NiNb2O6 (space group P321), at 300 K; ML-r2SCAN+U; lattice thermal conductivity at a grain size of 100 nm 3.1 W/m-K